A fitted model's guesses for possibly hypothetical materials (not calculations)

| crystal | method | remark | density [g/cm³] |
|---|---|---|---|
| amorphous Sb37Ag4Se37Te22 | ML-r2SCAN+rVV10 | a learned potential made the glass | 5.57 |
| a-Ge7Te85Se8 | ML-r2SCAN+rVV10 | a learned potential made the glass | 5.55 |
| amorphous Hf64Mg31Sc5 oxide | ML-r2SCAN+rVV10 | a learned potential made the glass | 7.82 |
| Fe40Co28La21Nb11 metallic glass | ML-DFT (r2SCAN) | a learned potential made the glass | 7.40 |
| a-As25Te59Se16 | ML-r2SCAN+rVV10 | a learned potential made the glass | 5.32 |
| amorphous Ge11S50Se39 | ML-r2SCAN+rVV10 | a learned potential made the glass | 3.12 |
| amorphous 34.8La2O3-55.1TiO2-10.1Al2O3 (mol%) | ML-r2SCAN+rVV10 | a learned potential made the glass | 5.14 |
| amorphous Sb64Hf36 oxynitride with 43% N | ML-r2SCAN+rVV10 | a learned potential made the glass | 7.28 |
| amorphous 51.2Al2O3-45HfO2-3.9Ta2O5 (mol%) | ML-r2SCAN+rVV10 | a learned potential made the glass | 5.76 |
| amorphous Nb79Y21 oxide | ML-r2SCAN+rVV10 | a learned potential made the glass | 4.60 |
| a-Al24Si22S54 | ML-r2SCAN+rVV10 | a learned potential made the glass | 2.30 |
| amorphous 78HfO2·22TiO2 | ML-r2SCAN+rVV10 | a learned potential made the glass | 8.40 |